Surrogate-model predictions

Q: What does ML-r2SCAN+rVV10 give for Gd2BiO2(001)/MgGeN2(100) (remark: this method failed a lab check: work of separation)?
A: The work of separation is 2.5 J/m².

Task: estimate the ML-r2SCAN+rVV10 result for W2C(101)/Mg3Nb6O11(0001) (remark: this method failed a lab check: work of separation).
Answer: work of separation 2.1 J/m²

Q: What does ML-r2SCAN+rVV10 give for Zr(10-11)/HfGe2(021)?
A: The work of separation is 3.4 J/m².

Task: estimate the ML-r2SCAN+rVV10 result for I41/amd Sn(100) on I4/mmm ZrH2(101).
Answer: work of separation 1.5 J/m²

Task: estimate the ML-r2SCAN+rVV10 result for Mn2Au(001)/orthorhombic BaTiO3(100) (remark: this method failed a lab check: work of separation).
Answer: work of separation 1.9 J/m²

Q: What does ML-r2SCAN+rVV10 give for NbO(100)/NdCd(100)?
A: The work of separation is 2.7 J/m².

Q: What does ML-r2SCAN+rVV10 give for Ta(110)/NdAlO3(11-20) (remark: this method failed a lab check: work of separation)?
A: The work of separation is 2.3 J/m².

Task: estimate the ML-r2SCAN+rVV10 result for P63/mmc La(0001) on Fm-3m Rb2O(100) (remark: this method failed a lab check: work of separation).
Answer: work of separation 0.3 J/m²

Q: What does ML-r2SCAN+rVV10 give for NaErS2(0001)/trigonal La2O3(01-11)?
A: The work of separation is 0.6 J/m².

Task: estimate the ML-r2SCAN+rVV10 result for Pnma Ru4Si3(001) on Pm-3m BaSnO3(100) (remark: this method failed a lab check: work of separation).
Answer: work of separation 2 J/m²

Q: What does ML-r2SCAN+rVV10 give for PrBr3(10-11)/BaO(100)?
A: The work of separation is 0.3 J/m².

Task: estimate the ML-r2SCAN+rVV10 result for CaMg2Bi2(0001)/GaF3(0001).
Answer: work of separation 2 J/m²

Task: estimate the ML-r2SCAN+rVV10 result for Nb3Te(100)/ZrB2(11-20).
Answer: work of separation 4.5 J/m²

Q: What does ML-r2SCAN+rVV10 give for Pm-3m KMgH3(100) on F-43m GaAs(100)?
A: The work of separation is 1 J/m².

Task: estimate the ML-r2SCAN+rVV10 result for GaAs(110)/Ba2ZnAs2(010).
Answer: work of separation 0.5 J/m²

Q: What does ML-r2SCAN+rVV10 give for Ta3Al2C(110)/CuAu3(110)?
A: The work of separation is 4 J/m².

Q: What does ML-r2SCAN+rVV10 give for triclinic HfZrO4(001) [baddeleyite (001)]/LaSeF(0001)?
A: The work of separation is 1.4 J/m².

Q: What does ML-r2SCAN+rVV10 give for P63/mmc Ti2AlC(0001) on P21/c Pd7Se2(001)?
A: The work of separation is 4.5 J/m².

Q: What does ML-r2SCAN+rVV10 give for MoC(11-20)/Cu3Al(021)?
A: The work of separation is 3.2 J/m².

Q: What does ML-r2SCAN+rVV10 give for Fm-3m Ni(100) on I41/amd LuPO4(110) (remark: this method failed a lab check: work of separation)?
A: The work of separation is 1 J/m².

Q: What does ML-r2SCAN+rVV10 give for Ir(001)/scheelite-structured SrMoO4(001) (remark: this method failed a lab check: a work of adhesion's change between two substrates)?
A: The work of separation is 0.9 J/m².

Q: What does ML-r2SCAN+rVV10 give for tetragonal YSi2(001)/Ni3P(100)?
A: The work of separation is 3.2 J/m².

Task: estimate the ML-r2SCAN+rVV10 result for I4/mmm MoSi2(001) on Fm-3m YH2(111).
Answer: work of separation 2.5 J/m²

Q: What does ML-r2SCAN+rVV10 give for LaPb3(111)/RuAl(111)?
A: The work of separation is 3 J/m².